Surrogate-model predictions for known or invented materials.

With ML-r²SCAN+rVV10, we obtain for a rhombohedral GeTe (11-20)/OsSb2 (110) stack (remark: this method failed a lab check) a work of interfacial separation of 0.99 J m-2.